These calculated values have been blurred a little, so none is exact.

The approximate r2SCAN result for the highest saddle-point energy for solute jumps of Ti migration by the vacancy mechanism in Pt (Fm-3m, fcc, on Pt's site, paired with a vacancy of Pt) (remark: The lowest form has the vacancy as far from the guest as the definition allows, so they may repel, and be kept together only by the definition) is 1.62 eV.
For a system consisting of Zn migration by the vacancy mechanism in TiN (Fm-3m, rock-salt, on Ti's site, paired with a vacancy of Ti), the approximate r2SCAN highest saddle-point energy for solute jumps is 1.1 eV.
For reference, the approximate r2SCAN highest saddle-point energy for solute jumps for Hf migration by the vacancy mechanism in AlAs (F-43m, zinc-blende, on Al's site, paired with a vacancy of Al, charge -2) is 0.5 eV.
Estimated highest saddle-point energy for solute jumps for diffusion of oxygen-site nitrogen via oxygen vacancies in β-gallia (-1 charge state) (approximate HSE06): 3.6 eV.
Approximate HSE06 highest saddle-point energy for solute jumps for diffusion of oxygen-site carbon via oxygen vacancies in corundum aluminium oxide (neutral): 2.46 eV.
Modelling diffusion of aluminum-site tin via aluminum vacancies in aluminium arsenide (AlAs) (-2 charge state) with approximate HSE06, one finds that the highest saddle-point energy for solute jumps is 2.0 eV.
Using approximate HSE06, we find that the highest saddle-point energy for solute jumps for diffusion of gallium-site boron via gallium vacancies in gallium monoarsenide (GaAs) (-3 charge state) is about 2.77 eV.
